- Ca4LaO10Al3 (space group Cm), vacant oxygen site (Va_{O}): ML-HSE06 hybrid DFT (remark: further charges may be stable) transition level above valence band (0/-1) 5.47 eV